Machine-learning estimates, not calculations

monoclinic zirconia in P2_1/c, (C_i–Ca_Zr) defect complex by ML-estimated HSE06 → pair binding energy (Fermi energy at mid-gap, > 0 is attractive) 2.45 eV
ZnTe in F-43m, W migration by the interstitial mechanism, zinc-blende, charge +1 by ML-HSE06 → migration barrier 0.73 eV
monoclinic ordered Hf0.5Zr0.5O2 in Pc, (Cd_Hf–Be_Hf) defect complex, ordered alloy phase by ML-predicted HSE06 (remark: shallow levels aren't counted) → donor ionization energy (0/+1) 4.89 eV
wurtzite gallium nitride, (F_i–C_N) defect complex by estimated HSE06 → pair binding energy (C_N[0] + F_i[-1] → (C_N–F_i)[-1], > 0 is attractive) 0.63 eV
2H-WSe2 in P63/mmc, Sb on W's site next to Sn on W's site by estimated HSE06 (remark: shallow levels aren't counted) → (-2/-1) CTL above the VBM 0.73 eV
4H-SiC in P63mc, Cl on C's site next to interstitial Cr by ML-HSE06 → pair binding energy (neutral pair from neutral constituents, > 0 is attractive) 1.58 eV
diamond cubic silicon, (Ge_Si–Co_Si) defect complex by ML-predicted HSE06 (remark: shallow levels aren't counted) → acceptor ionization energy (-1/0) 0.89 eV
β-silicon nitride, (Ge_Si–Ga_Si) defect complex by surrogate HSE06 → pair binding energy (neutral pair from neutral constituents, > 0 is attractive) -0.02 eV